compound; method; remark; ideal work of separation (W_sep) [J/m^2]
R-3m Ca2AsI(10-14) covered by P63/mmc BN(0001); ML-r2SCAN+rVV10; this method failed a lab check; 0.3
P4/mmm TiAl(001) covered by R-3m Sb(0001); ML-r2SCAN+rVV10; this method failed a lab check; 2.5
P4mm BaTiO3(100) covered by Fm-3m Ir2P(110); ML-r2SCAN+rVV10; this method failed a lab check; 1.5
F-43m AlP(110) on P4/nmm BiOCl(001); ML-r2SCAN+rVV10; this method failed a lab check; 0.3
Pnma YF3(101) covered by P63mc AlN(11-20); ML-r2SCAN+rVV10; this method failed a lab check; 1.4
I-42d CuBS2(101) covered by Fm-3m NbN(100), coincidence cell 3; ML-r2SCAN+rVV10; this method failed a lab check; 1.3
P63mc CdSe(10-10) covered by P-3m1 TiSe2(0001); ML-r2SCAN+rVV10; this method failed a lab check; 0.3
Cmcm Al2TiO5(010) covered by P-3c1 Mg4Ta2O9(0001); ML-r2SCAN+rVV10; this method failed a lab check; 0.7
Pm-3m SrTiO3(110) covered by P63/mmc TiSe(10-10), coincidence cell 2; ML-r2SCAN+rVV10; this method failed a lab check; 1.1
Fd-3m MgIn2S4(100) covered by P6/mmm YSi2(10-10); ML-r2SCAN+rVV10; this method failed a lab check; 0.9
Im-3m Nb(100) covered by Fddd RuGa2(001), coincidence cell 2; ML-r2SCAN+rVV10; this method failed a lab check; 3.9
P42/mnm RuO2(100) on Cmcm CrB(010); ML-r2SCAN+rVV10; this method failed a lab check; 4.2
P41212 MgAs4(103) covered by P-3m1 Sb2Te(0001); ML-r2SCAN+rVV10; this method failed a lab check; 0.4
Cmc21 Cs2S3(110) on Fd-3m Si(100); ML-r2SCAN+rVV10; this method failed a lab check; 0.8
C2/c BiVO4(010) on R-3m Sb2GeTe4(0001); ML-r2SCAN+rVV10; this method failed a lab check; 0.3
Fm-3m PtIn2(111) covered by Pnna SnWO4(010); ML-r2SCAN+rVV10; this method failed a lab check; 0.7
Fd-3m Bi2Sn2O7(110) covered by P-4m2 Ga2AsP(100) [zincblende (110)]; ML-r2SCAN+rVV10; this method failed a lab check; 0.8
P-421c Pd4Se(110) covered by F-43m InSb(110); ML-r2SCAN+rVV10; this method failed a lab check; 2.5
R-3m CdCN2(11-20) on Pnma YAlO3(110); ML-r2SCAN+rVV10; this method failed a lab check; 1.4
F-43m AlSb(100) covered by Fm-3m YB12(110), coincidence cell 2; ML-r2SCAN+rVV10; this method failed a lab check; 2.0
Pm-3m ScF3(110) covered by Fm-3m CeO2(110); ML-r2SCAN+rVV10; this method failed a lab check; 1.5
Pnma K2SO4(100) on P63mc InN(11-20); ML-r2SCAN+rVV10; this method failed a lab check; 0.6
Fm-3m Ar(111) covered by Fm-3m Au(100); ML-r2SCAN+rVV10; this method failed a lab check; 0.2
P21/m V2O5(001) covered by I4/mmm Bi2O2Te(112); ML-r2SCAN+rVV10; this method failed a lab check; 0.7
R-3m SnSb2Te4(0001) covered by Pm-3m YB6(111); ML-r2SCAN+rVV10; this method failed a lab check; 0.4
P4/nmm LaOCl(001) on R-3m Sb(0001); ML-r2SCAN+rVV10; this method failed a lab check; 0.3
C2/m As2Te3(001) covered by F-43m CuCl(110), coincidence cell 2; ML-r2SCAN+rVV10; this method failed a lab check; 0.3
P-3m1 BaMg2P2(0001) covered by Pmmn TaNi3(001); ML-r2SCAN+rVV10; this method failed a lab check; 2.1
R-3m RbHoS2(10-14) on I-42d ZnCN2(100); ML-r2SCAN+rVV10; this method failed a lab check; 0.7
P63/mmc InSe(0001) covered by Cmce Ga(111); ML-r2SCAN+rVV10; this method failed a lab check; 0.4
P4/nmm WO3(001) covered by Pnma Ca2Ge(011); ML-r2SCAN+rVV10; this method failed a lab check; 2.5
I4/mmm WSi2(001) on R3m GeTe(11-20); ML-r2SCAN+rVV10; this method failed a lab check; 1.5